Surrogate-model predictions

According to ML-r²SCAN+rVV10, tetragonal Hf$_{3}$Si$_{2}$(111)/orthorhombic ScGe(001) has a work of separation of 2.83 J/m2.

According to ML-r²SCAN+rVV10, Pb(001) on SiO2(0001) (quartz structure) (remark: this method failed a lab check: a work of adhesion's change between two substrates) has a work of separation of 0.27 J/m2.

According to ML-r²SCAN+rVV10, cubic BaZrO$_{3}$(110)/rhombohedral BaTiO$_{3}$(11$\bar{2}$0) has a work of separation of 3 J/m2.

At the ML-r²SCAN+rVV10 level, Fm-3m Co2MnGe(111) on Pm-3m ScPt3(100) shows a work of separation of 4.51 J/m2.

According to ML-r²SCAN+rVV10, HfO$_{2}$(100) (Pca2$_{1}$)/cubic Bi$_{12}$SiO$_{20}$(100) has a work of separation of 1.66 J/m2.

At the ML-r²SCAN+rVV10 level, Im-3m K(110) on P63/mmc InGaO3(0001) (remark: this method failed a lab check: work of separation) shows a work of separation of 1.65 J/m2.

At the ML-r²SCAN+rVV10 level, the Ba(110)/NiGe(011) interface (remark: this method has passed no lab check, and failed one on pairs that react) shows a work of separation of 2.09 J/m2.

At the ML-r²SCAN+rVV10 level, I4/mcm Ta2Si(211) on P6/mmm TiB2(0001) shows a work of separation of 5.15 J/m2.

At the ML-r²SCAN+rVV10 level, orthorhombic AgCuS(001)/cubic CaF$_{2}$(111) shows a work of separation of 0.42 J/m2.

According to ML-r²SCAN+rVV10, Pm-3m Cu3Au(100) on P4/nmm CuMnAs(100) has a work of separation of 2.64 J/m2.

At the ML-r²SCAN+rVV10 level, cubic Ni$_{3}$Si(111)/hexagonal LiNbO$_{2}$(0001) (remark: this method failed a lab check: work of separation) shows a work of separation of 1.1 J/m2.

At the ML-r²SCAN+rVV10 level, rhombohedral NiS(02$\bar{2}$1)/tetragonal TaRu(101) shows a work of separation of 3.28 J/m2.

At the ML-r²SCAN+rVV10 level, hexagonal TiB$_{2}$(0001)/tetragonal MgSiAs$_{2}$(100) (remark: this method failed a lab check: work of separation) shows a work of separation of 3.72 J/m2.

At the ML-r²SCAN+rVV10 level, the Ir(001)/Ti-terminated CaTiO$_{3}$(010) interface (remark: this method failed a lab check: a work of adhesion's change between two substrates) shows a work of separation of 2.13 J/m2.

At the ML-r²SCAN+rVV10 level, Im-3m Na(111) on P63/mmc Cr2AlC(0001) shows a work of separation of 1.28 J/m2.

According to ML-r²SCAN+rVV10, cubic Au(100)/orthorhombic Ga(111) has a work of separation of 2.27 J/m2.